Machine-learning estimates, not calculations

ML-r2SCAN+rVV10 run on film of VTc(111) on ZnTe(111)B (remark: this method failed a lab check: work of separation) finished: separation work = 2.5 J/m2
ML-r2SCAN+rVV10 run on film of ZrNi3(0001) on TiW(111) [bcc (111)] finished: separation work = 4.06 J/m2
ML-r2SCAN+rVV10 run on TiAl(101) coating on B-terminated CuAl2-structured Ta2B(001) (remark: this method has passed no lab check, and failed one on pairs that react) finished: ideal work of separation (W_sep) = 4.39 J/m2
ML-r2SCAN+rVV10 run on Ibam SiSe2(100) on I41/amd BaCu2O2(100) finished: separation work = 0.41 J/m2
ML-r2SCAN+rVV10 run on film of TmAu(100) on Y2Ti2O7(100) (remark: this method failed a lab check: work of separation) finished: separation work = 2.13 J/m2
ML-r2SCAN+rVV10 run on film of TiO2(110) [P42/mnm] on CdCN2(01-12) finished: separation work = 0.66 J/m2
ML-r2SCAN+rVV10 run on film of Al4CO4(110) on tetragonal GeO2(101) finished: separation work = 1.71 J/m2
ML-r2SCAN+rVV10 run on film of Zr(0001) on V2AlC(0001) finished: separation work = 4.38 J/m2
ML-r2SCAN+rVV10 run on P63/mcm Zr5Si3(0001) on P63/mmc Ti2InN(0001) finished: separation work = 4.14 J/m2
ML-r2SCAN+rVV10 run on film of V3B2(100) on PtSi(011) finished: separation work = 4.48 J/m2
ML-r2SCAN+rVV10 run on film of ScAl3(100) on Co2MnGa(111) finished: separation work = 4.33 J/m2
ML-r2SCAN+rVV10 run on P63/mmc RhTe(10-10) on Fm-3m TbTe(100) finished: separation work = 1.11 J/m2
ML-r2SCAN+rVV10 run on film of Li3Sb(111) on InBO3(10-14) finished: separation work = 1.33 J/m2
ML-r2SCAN+rVV10 run on film of Nb2AlC(10-10) on Tm(0001) finished: separation work = 2.79 J/m2
ML-r2SCAN+rVV10 run on film of YCu5(11-21) on Rh(110) finished: separation work = 3.99 J/m2
ML-r2SCAN+rVV10 run on NiAl(110) coating on BN(0001) (layered boron nitride type) (remark: this method failed its lab check) finished: ideal work of separation (W_sep) = 0.32 J/m2
ML-r2SCAN+rVV10 run on film of Sc5Si3(0001) on cubic ZnS(111)A (remark: this method failed a lab check: work of separation) finished: separation work = 2.3 J/m2
ML-r2SCAN+rVV10 run on P3121 BaZnO2(01-12) on I-42d MgGeAs2(001) finished: separation work = 1.32 J/m2
ML-r2SCAN+rVV10 run on film of Ca3BiN(100) on MgWO4(010) finished: separation work = 1.27 J/m2
ML-r2SCAN+rVV10 run on Ni(001) coating on wurtzite-structured GaN(10−10) (remark: this method failed its lab check) finished: ideal work of separation (W_sep) = 2.84 J/m2
ML-r2SCAN+rVV10 run on Pm-3m MgAg(100) on I4/mcm Hf2Si(101) finished: separation work = 2.64 J/m2
ML-r2SCAN+rVV10 run on film of Al(110) on cubic CdSe(110) (remark: this method failed a lab check: work of separation) finished: separation work = 0.72 J/m2
ML-r2SCAN+rVV10 run on film of CoAl(100) on NdSe(100) finished: separation work = 3.1 J/m2
ML-r2SCAN+rVV10 run on film of ZrN(100) on ZnSiN2(010) (remark: this method failed a lab check: work of separation) finished: separation work = 1.8 J/m2